Predictions of a model fitted to DFT for real and hypothetical materials:

ML-DFT-r2SCAN predicts that Co6Ni5S in Immm has a cohesive energy of 4.55 eV/atom.
ML-DFT-r2SCAN gives ZnAuNiMn in F-43m, no. 216 an interband ε2 (2 eV) of 12.5.
ML-r²SCAN+rVV10 gives Pm-3m Pd3Sn(100) on Cc BiScO3(010) an interface dipole of 0.14 eV.
ML-DFT-r2SCAN gives PbPd3Sn2Mg2Sm in C2/m, no. 12 a unscreened plasma energy of free electrons of 4.22 eV.
ML-r²SCAN+rVV10 predicts that ScAgCs2I6 in Fm-3m, no. 225 has a Debye temperature of 134 K.
ML-r²SCAN+rVV10 and HSE06 gives IrCs2OCl5 in Cmcm, no. 63 a highest polar longitudinal frequency of 789 cm-1.
ML-r²SCAN+rVV10 gives a-Ge24Si48S28 (at.%) (remark: a learned potential made the glass) a mean bond length of 2.338 Å.
ML-DFT-r2SCAN gives Ni4CaSb12 in Im-3, no. 204 a cohesive energy with spin-orbit coupling of 3.17 eV/atom.
ML-r²SCAN+rVV10 predicts that CrSiTe3 (chromium silicon tritelluride) in R-3, no. 148 has a Debye temperature of 205 K.
ML-r²SCAN+rVV10 gives NbTaS3 in P6322, no. 182 a highest phonon frequency of 425 cm-1.
ML-r²SCAN+rVV10 gives NpK2O2Cl4 in C2/m, no. 12 a distance to the next conduction band of its spin of 0.04 eV.
ML-DFT-r2SCAN gives Rb3MoO3N in Pmn21 an elastic constant (C13) of 23 GPa.